AlGa7Gd24O48 [Cm] by ML-DFT (r2SCAN) => electronic permittivity 3.95
Sc8Pt9Se12 [I-42d], (001) surface by ML-DFT (r2SCAN) => ionization potential 5.03 eV
Sc6P5S [C2/m] by ML-DFT (r2SCAN) => resistivity at 300 K 14.3 μΩ cm
CaLi2As4O12 [P4/nbm] by ML-DFT (r2SCAN) => electronic permittivity 3.12